We used a machine-learned model to estimate what the named method would give for every value below; these are not calculations or measurements. Some random noise has been added.

If you need the association energy (neutral pair from neutral constituents, isolated defects minus complex) for F on Ge's site next to vanadium on Si's site in zinc-blende SiGe (F-43m, an ordered alloy), surrogate DFT-HSE06 gives about 2.1 eV.
The pairing energy for neutral defects (> 0 is attractive) that surrogate DFT-HSE06 assigns to a hafnium–bismuth defect pair (Hf_i–Bi_Ge) in zinc-blende GeSi (chemically ordered alloy) is about 0.4 eV.
Estimated binding energy (positive if they attract) (between neutral defects) for H on Ge's site next to interstitial Mn in diamond-cubic Ge (Fd-3m) (surrogate DFT-HSE06): 3.2 eV.
In the case of the dopant-decorated vacancy Zn2V in diamond cubic Si after capturing a single Ti interstitial, the trap binding energy (last interstitial only, all species neutral, positive if trapped) from surrogate DFT-HSE06 is 2.5 eV.
The full dissociation energy (cost of separating the cluster into a vacancy and individual dopants, all neutral) for a vacancy whose nearest neighbours include one Al and one As in diamond-cubic germanium, according to surrogate DFT-HSE06, is about 2.3 eV.
The entry for the Cl-H pair (Clᵢ–Hᵢ) in diamond-cubic Ge (Fd3̄m) records the surrogate DFT-HSE06 pair binding energy for neutral pair from neutral constituents (> 0 is attractive) as 0.9 eV.
The total vacancy-dopant binding energy that surrogate DFT-HSE06 assigns to the vacancy-dopant cluster Ge2SeV in elemental silicon (Si) (remark: all defects neutral) is 3.37 eV.
For the binding energy E_b (neutral pair from neutral constituents, positive if bound) of the Mn–Se complex (Mn_Ge–Se_Ge) in Ge, surrogate DFT-HSE06 yields 1.7 eV.
At the surrogate DFT-HSE06 level, the total binding energy (fully separated minus clustered, neutral charge states throughout) for a complex of one vacancy and two In and one Ga on adjoining lattice sites in Ge (germanium) is about 3.0 eV.
The table lists the surrogate DFT-HSE06 binding energy of the added interstitial for a cluster of two Te substituted next to a vacancy in germanium after capturing interstitial Al (remark: all defects neutral) as 3.0 eV.
Surrogate DFT-HSE06 predicts the complex binding energy (> 0 is attractive) for neutral pair from neutral constituents for the Hf-H pair (HfGe–HGe) in zincblende Si0.5Ge0.5 (F-43m, atomically ordered alloy) to be 2.26 eV.
Surrogate DFT-HSE06 E_bind (neutral pair from neutral constituents, isolated defects minus complex) for Cr on Si's site next to Sr on Si's site in zinc-blende SiGe (F-43m, an ordered alloy): 1.12 eV.
